Surrogate-model predictions

Q: What does estimated r2SCAN+rVV10 give for the cubic zinc selenide (100)/orthorhombic silver sulfate (011) interface?
A: The work of separation is 1.06 J/m².

Task: estimate the estimated r2SCAN+rVV10 result for the orthorhombic Ir3Si4(100)/monoclinic Ni3Sn4(100) interface.
Answer: work of separation 2.85 J/m²

Task: estimate the estimated r2SCAN+rVV10 result for the cubic thallium hexachloroplatinate (100)/rhombohedral barium hexafluorotitanate (01-12) interface.
Answer: work of separation 0.17 J/m²

Q: What does estimated r2SCAN+rVV10 give for P63mc ZnO(10-10) on P-1 Mg2V2O7(010)?
A: The work of separation is 1.14 J/m².

Q: What does estimated r2SCAN+rVV10 give for Pm-3m Fe4N(100) on P6/mmm VB2(10-12)?
A: The work of separation is 5.54 J/m².

Q: What does estimated r2SCAN+rVV10 give for the cubic ZrMo2(100)/orthorhombic dicalcium germanide (001) interface (remark: this method failed a lab check: work of separation)?
A: The work of separation is 2.08 J/m².

Q: What does estimated r2SCAN+rVV10 give for the rhombohedral Ti5Al2C3(0001)/rhombohedral Ba2NF(0001) interface (remark: this method failed a lab check: work of separation)?
A: The work of separation is 1.55 J/m².

Task: estimate the estimated r2SCAN+rVV10 result for the iron(110)–tungsten disilicide (101) (molybdenum disilicide structure) interface (remark: this method has passed no lab check, and failed one on pairs that react).
Answer: work of separation 4.29 J/m²